Surrogate-model predictions

ML-HSE06 gives F on O's site next to Fe on Al's site in alpha-Al2O3 (space group R-3c) a binding energy associated with F_O(+1) + Fe_Al(+1) → F_O–Fe_Al(+2) of -0.34 eV.

ML-estimated HSE06 predicts that Ge on C's site next to interstitial K in 4H-SiC has a Fermi-level-dependent binding energy at the conduction band's bottom of 0.2 eV.

ML-estimated HSE06 predicts that C in place of one As atom paired with P at a Ga site in cubic GaAs has a complex binding energy, C_As(-1) + P_Ga(+2) → C_As–P_Ga(+1) of 0.71 eV.

ML-predicted HSE06 gives substitutional I on the O sublattice next to Ti on the Zr site in monoclinic ZrO2 a binding energy (positive if they attract) (I_O(+3) + Ti_Zr(+2) → I_O–Ti_Zr(+5)) of 1.09 eV.

surrogate HSE06 predicts that the nearest-neighbour configuration of a single B atom replacing Si and Sn on the Si sublattice in hafnon (HfSiO4) has a charge-neutral pair binding energy of 0.32 eV.

ML-HSE06 gives substitutional Ni on the Mg sublattice next to the Mg vacancy in periclase (MgO) a binding energy when E_F lies at the valence band's top of 0.6 eV.

ML-HSE06 predicts that Mg on Ca's site next to interstitial O in fluorite CaF2 has a defect-pair binding energy for Mg_Ca(0) + O_i(-2) → Mg_Ca–O_i(-2) of 0.43 eV.

ML-estimated HSE06 predicts that a B_Zn substitution next to Si at an In site in InGaZnO4 (space group P2/m) (an ordered alloy) has a binding energy (positive if they attract) (B_Zn(+1) + Si_In(+1) → B_Zn–Si_In(+2)) of 0.02 eV.